Machine-learning estimates, not calculations

crystal & method & remark & W$_{sep}$ [J/m2] \\
\hline
fcc lead(100)/rhombohedral SrZrN$_{2}$(10$\bar{1}$4) junction & ML-r2SCAN+rVV10 & this method failed a lab check: work of separation & 0.81 \\
orthorhombic Ru$_{5}$Si$_{3}$(010)/CsCl-type NdCd(110) junction & ML-r2SCAN+rVV10 & - & 3.6 \\
Fm-3m NbN(100) on R-3m CaCN2(11-20) & ML-r2SCAN+rVV10 & this method failed a lab check: work of separation & 1.08 \\
tetragonal barium trisulfide (101)/orthorhombic Ba$_{2}$ZnBi$_{2}$(110) junction & ML-r2SCAN+rVV10 & - & 0.64 \\
orthorhombic thorium disulfide (100)/cubic SnF$_{3}$(100) junction & ML-r2SCAN+rVV10 & - & 0.84 \\
platinum(111)–FeB-type zirconium monosilicide (210) interface & ML-r2SCAN+rVV10 & this method has passed no lab check, and failed one on pairs that react & 4.68 \\
cubic ZrRh$_{3}$(110)/rhombohedral Ti$_{5}$Al$_{2}$C$_{3}$(0001) junction & ML-r2SCAN+rVV10 & - & 5.27 \\
α2-Ti$_{3}$Al(0001)/rhombohedral strontium cyanamide (01$\bar{1}$2) junction & ML-r2SCAN+rVV10 & this method failed a lab check: work of separation & 1.3 \\
cubic calcium sulfide (100)/hexagonal zinc oxide (10$\bar{1}$0) junction & ML-r2SCAN+rVV10 & - & 0.94 \\
cubic FeCo(110)/hexagonal LaZn$_{5}$(11$\bar{2}$1) junction & ML-r2SCAN+rVV10 & - & 3.12 \\
orthorhombic Pd$_{3}$B(001)/tetragonal RbAgO(110) junction & ML-r2SCAN+rVV10 & this method failed a lab check: work of separation & 0.88 \\
Pm-3m Ni3Si(111) on R-3c Al2O3(0001) & ML-r2SCAN+rVV10 & this method failed a lab check: work of separation & 1.31 \\
L12 NbRh$_{3}$(100)/orthorhombic antimony trisulfide (100) junction & ML-r2SCAN+rVV10 & this method failed a lab check: work of separation & 2.15 \\
tetragonal lanthanum oxyfluoride (101)/monoclinic vanadium pentoxide (001) junction & ML-r2SCAN+rVV10 & - & 0.41 \\
monoclinic Ni$_{3}$Sn$_{4}$(100)/cubic hafnium nitride (100) junction & ML-r2SCAN+rVV10 & - & 2.83 \\
Fm-3m Co2MnGa(110) on Immm Ti3B4(001) & ML-r2SCAN+rVV10 & - & 3.8 \\
Pa-3 FeS2(100) on I-42d ZnGeP2(100) & ML-r2SCAN+rVV10 & - & 1.18 \\
cubic actinium dihydride (111)/cubic yttrium dihydride (111) junction & ML-r2SCAN+rVV10 & - & 0.8 \\
antiperovskite Ti$_{3}$InN(111)/tetragonal Ti$_{3}$Ge(101) junction & ML-r2SCAN+rVV10 & - & 3.64 \\
cubic iron rhodium (100)/orthorhombic bismuth indate (110) junction & ML-r2SCAN+rVV10 & this method failed a lab check: work of separation & 2.28 \\
Fm-3m Mg2Ge(111) on R3m KBrO3(11-20) & ML-r2SCAN+rVV10 & - & 0.91 \\
I4/mmm NbGa3(101) on Fm-3m LaSb(100) & ML-r2SCAN+rVV10 & - & 1.58 \\
rhombohedral bismuth(01$\bar{1}$2)/orthorhombic Te$_{2}$SO$_{7}$(010) junction & ML-r2SCAN+rVV10 & this method failed a lab check: work of separation & 0.11 \\
L12 trinickel silicide (100)/orthorhombic zinc monoantimonide (100) junction & ML-r2SCAN+rVV10 & this method failed a lab check: work of separation & 3.11 \\
CsCl-type HoHg(110)/α-Ga(111) junction & ML-r2SCAN+rVV10 & - & 2.08 \\
bcc sodium(110)/cubic cobalt monosilicide (110) junction & ML-r2SCAN+rVV10 & - & 1.5 \\
CuPd(110)–tugarinovite-type tungsten dioxide (111) interface & ML-r2SCAN+rVV10 & this method has passed no lab check, and failed one on pairs that react & 1.9 \\
α-Al(100)/palmierite-type barium orthovanadate (0001) junction & ML-r2SCAN+rVV10 & this method failed a lab check: work of separation & 0.31 \\
cubic zirconium nitride (100)/cubic yttrium antimonide (100) junction & ML-r2SCAN+rVV10 & - & 1.08 \\
hexagonal SrPd$_{5}$(10$\bar{1}$0)/γ-Bi$_{2}$MoO$_{6}$(110) junction & ML-r2SCAN+rVV10 & this method failed a lab check: work of separation & 1.58 \\
MAX-phase Ti$_{2}$GaN(0001)/monoclinic zirconium triselenide (001) junction & ML-r2SCAN+rVV10 & this method failed a lab check: work of separation & 3.13 \\
cubic Nb$_{3}$Pt(100)/bcc molybdenum(100) junction & ML-r2SCAN+rVV10 & - & 4.95 \\